According to ML-DFT-r2SCAN, tetragonal LaAgTe<sub>2</sub> (space group P-4m2, No. 115) (remark: without LO-TO splitting) has a top zone-centre optical mode of 137 cm-1.
At the ML-DFT-r2SCAN level, monoclinic Cd<sub>7</sub>Ag<sub>16</sub>CaSi<sub>8</sub>S<sub>32</sub> (11-2) (space group Cm, No. 8) shows an ionisation energy of 5.68 eV.
According to ML-r²SCAN with hybrid band edges, an amorphous Be<sub>2</sub>Al<sub>2</sub>O<sub>5</sub> gate dielectric on GaN (remark: a learned potential made the glass; this method failed a lab check) has a ΔE<sub>c</sub> (Be<sub>2</sub>Al<sub>2</sub>O<sub>5</sub> relative to GaN) of 2.85 eV.
According to ML-DFT-r2SCAN, amorphous Ti53Si32Ta15 oxynitride with 15% N (remark: a learned potential made the glass) has a formation energy per atom (ΔE<sub>f</sub>) of -2.61 eV per atom.
At the ML-DFT-r2SCAN level, tetragonal CoTiP (101) (space group I4mm, No. 107) shows a workfunction of 3.91 eV.
According to ML-DFT-r2SCAN, Sr3Hf3Cd6Ag2F40 (space group Pnma) has an electron effective mass of 8.3 m_e.
At the ML-r²SCAN+rVV10 level, RbKSnSe3 (space group P-1) shows a shear modulus G of 7.3 GPa.
At the ML-DFT-r2SCAN level, Ag<sub>29</sub>Ge<sub>20</sub>B<sub>18</sub>S<sub>33</sub> glass (remark: a learned potential made the glass) shows a static dielectric constant of 18.7.